Estimates from a network trained on simulations for materials that may not exist (not simulated directly):

orthorhombic Ba3GeO(010) contacted by hexagonal MoP(10-11) / ML-r2SCAN+rVV10 with HSE06 band edges (remark: this method failed a lab check) / electron barrier: 0.7 eV
monoclinic Ca3B2S6 (C2/c, #15), boron-site vacancy, growth conditions giving the lowest defect formation energy / ML-r2SCAN with HSE06 band edges (remark: further charges may be stable) / formation energy with Fermi level in mid gap: 1.2 eV
Bi(0001) on LaScO3(010) (orthorhombic perovskite structure) / ML-r2SCAN+rVV10 with HSE06 band edges / electron barrier: 2.9 eV
SrEr3Ag4 (Pmm2), neutral Er vacancy, Er-rich / ML-r²SCAN / defect formation energy: 1.9 eV
ML BiOBr on a VSe2 electrode / ML-r2SCAN+rVV10 / unrelaxed work of separation: 0.2 J/m²
Rb4Si2Te5Se (Cm) / ML-r2SCAN+rVV10 / mean lattice thermal conductivity with one isotope of each element at 300 K by the Boltzmann equation in r2SCAN: 0.27 W/(m K)
hexagonal LaCuAs (P63/mmc, #194) / ML-r2SCAN+rVV10 / predicted band gap: 0.0 eV
SbSn (F-43m), (110) surface / ML-r2SCAN+rVV10 / work function: 4.4 eV
tetragonal Ge2ScO4 (I41/a, #88), neutral oxygen-site vacancy, in the oxygen-rich limit / ML-r²SCAN / defect formation energy: 3.9 eV
In0.375Ga0.625As/In0.75Al0.25P (substrate: GaAs(110)) / ML-HSE06 + spin-orbit coupling (remark: this method failed a lab check) / electron barrier from the first layer into the second: 0.4 eV
(001) orthorhombic CaAgP surface (Pnma, #62) / ML-r2SCAN+rVV10 / surface energy: 1.2 J/m2
rhombohedral Th15MnAl7N10 (R-3, #148) / ML-r²SCAN / bulk modulus: 108 GPa
full-Heusler Co2FeGa / ML-r²SCAN / mean linear thermal expansion at 300 K: 10 ppm/K
triclinic CsTlBi2TeO3 (P-1, #2) / ML-r2SCAN+rVV10 / mean electron mass: 0.5 m_e
88.3TiO2–6.4Ta2O5–5.3HfO2 glass (mol%) / ML-r2SCAN+rVV10 (remark: a learned potential made the glass) / density: 4.9 g/cm³
rhombohedral Y2MoRu3 (R-3m, #166) / ML-r2SCAN+rVV10 / plasma frequency: 4.3 eV